Estimates, from a fitted model

For each compound: ML-estimated c lattice parameter [Å]; ML-estimated formation enthalpy [eV atom⁻¹]; ML-estimated Debye temperature [K]; ML-estimated linear thermal expansion coefficient [10⁻⁶/K]; ML-estimated highest phonon frequency [cm^-1]
Ba0.94Ru1.12Te0.88O6 (P312, no. 149) | 6.8, -1.72, 319, 8, 729
Sr3NiCoO6 (R-3c, no. 167) | 11.4, -2.32, 373, 13, 603
EuCu2Si1.3Ge0.7 (I4/mmm, no. 139) | 10.5, -0.49, 301, 15, 361
La4Ir (I41/amd, no. 141) | 10.2, -0.40, 152, 11, 135
Gd2ErB2 (P-3m1, no. 164) | 8.3, -0.39, 253, 9, 453
HoGePd (P63mc) | 4.86, -1.03, 278, 13, 223
Pr2Pd2Pb0.75In0.25 (P4/mbm, no. 127) | 4.36, -0.83, 186, 15, 170
Zn3HoRhO6 (R-3c, no. 167) | 13.0, -2.07, 394, 10, 647
V5Si3B (P63/mcm) | 5.5, -0.63, 685, 10, 638
GdSbPb (P63mc, no. 186) | 7.9, -0.79, 178, 15, 143
RbB0.3Y0.7O2 (R-3c, no. 167) | 10.9, -2.92, 318, 14, 1088
La0.67Y0.33Cu2 (P6/mmm, no. 191) | 5.6, -0.22, 203, 15, 201
Cs3Sb2Br1.18I7.82 (P-3m1, no. 164) | 10.7, -1.01, 113, 36, 174
IrSc2 (P6/mmm) | 4.64, -0.80, 243, 11, 266
In0.0012Sn0.85Bi0.035Sb0.1188Pt (P63/mmc, no. 194) | 12.2, -0.55, 217, 11, 205
Mg3Ta (I4/mmm, no. 139) | 9.2, 0.09, 337, 15, 277
MgC2S2(OH)6 (R-3, no. 148) | 10.0, -1.17, 319, 22, 3378
ScO (P42/nmc, no. 137) | 4.62, -3.21, 665, 12, 471
Sn7TlF6 (P-6, no. 174) | 9.0, -1.47, 186, 23, 307
YSi3Pt5 (P63/m, no. 176) | 4.68, -0.92, 279, 10, 413
ErB3Pt7 (I41/amd, no. 141) | 9.2, -0.57, 253, 7.6, 593
V2SiN (P63/mmc, no. 194) | 12.1, -0.85, 634, 10, 631
Ir2PbC (P63/mmc, no. 194) | 8.8, 0.17, 196, 8, 726
CeTiGe11 (I4/mmm, no. 139) | 11.1, -0.26, 336, 14, 293
Tm1.6Tb0.4Ni1.78In (P4/mbm, no. 127) | 4.50, -0.55, 247, 14, 234
FeO0.25S0.75 (P4/nmm, no. 129) | 6.5, -0.69, 284, 15, 506
V2GeC0.3N0.7 (P63/mmc) | 13.3, -0.70, 483, 11, 654
CuNi2Zn3 (P6/mmm, no. 191) | 4.71, -0.24, 372, 16, 267
SnCrCo (P63/mmc, no. 194) | 5.4, -0.02, 331, 14, 248
La0.96Ce0.04YSi (I41md, no. 109) | 14.6, -0.68, 268, 10, 257
CuGaGe2 (I-42d, no. 122) | 9.0, -0.02, 321, 15, 246
Ga0.95P0.05 (I4/mmm, no. 139) | 8.7, -0.06, 264, 21, 287